Values estimated by a neural network for possibly hypothetical materials (not calculations):

Within ML-HSE06, a missing zirconium atom in ordered Ti0.75Zr0.25O2 (space group #1) (remark: further charges may be stable) is found to have a (+1/0) thermodynamic transition level above the valence band edge of 1.19 eV.
Cu1 In3 S4 (space group #84) was studied in ML-HSE06, where its estimated band-gap energy equals 1.70 eV.
Gd2 O7 V2 (001) (space group #5) (from the bulk band edges) was studied in ML-HSE06, where its IP equals 5.41 eV.
Ba3 O6 Pt1 Zn1 (space group #69) was studied in ML-r²SCAN, where its hole effective mass mp* equals 2.82 m_e.
The (001) surface of TiRh4Mg3 (space group I4/mmm) was studied in ML-r²SCAN, where its E_vac − EF equals 3.79 eV.
Ba2PdPt2 (space group C2/c) was studied in ML-r²SCAN, where its plasma frequency ωp equals 2.06 eV.
Within ML-r2SCAN+rVV10 with HSE06 band edges, the SrHfO3 (001)/Co (0001) interface is found to have an electron injection barrier of 1.97 eV.
As2 Sn1 Sr1 (301) (space group #122) was studied in ML-r2SCAN+rVV10, where its surface formation energy equals 0.66 J/m2.
Pb4 S5 Sr1 (space group #87) was studied in ML-r2SCAN+rVV10, where its shear modulus equals 31.4 GPa.
Within ML-r2SCAN+rVV10 with HSE06 band edges, P63/mmc MoS2(0001) on Immm Na2PtO2(001) is found to have a hole barrier from the film into the substrate of -0.32 eV.
The (100) surface of Sr4ON2 (space group Fd-3m) was studied in ML-r2SCAN+rVV10, where its IP equals 2.23 eV.
a film of TiSi (001) (Pnma) on CaS (100) (Fm-3m) was studied in ML-r2SCAN+rVV10 with HSE06 band edges (remark: this method failed a lab check), where its electron injection barrier equals 0.96 eV.
Within ML-r²SCAN, Al4 Cu1 Pd3 (space group #146) is found to have an estimated band-gap energy of 0.00 eV.
Mn1 Ni6 (10-14) (space group #166) was studied in ML-r2SCAN+rVV10, where its E_vac − EF equals 4.55 eV.
Within ML-r2SCAN with HSE06's shift, amorphous Al0.94Hf0.06O1.21N0.213 (remark: a learned potential made the glass; this method failed a lab check) is found to have an estimated Tauc gap of 5.04 eV.
Bi8 Te3 (space group #166) was studied in ML-r²SCAN, where its plasma frequency ωp equals 1.25 eV.